Predictions of a model fitted to DFT for real and hypothetical materials (not calculations)

When a neutral lead vacancy defect (Vac_Pb) in sodium hexafluoroplumbate (P-31m, #162) (Pb-rich) is calculated with ML-DFT-r2SCAN, the formation energy is 12.27 eV.
When a neutral oxygen vacancy defect (Vac_O) in AsAuO₃ (Pnna, #52) (O-rich) is calculated with ML-DFT-r2SCAN, the formation energy is 1.63 eV.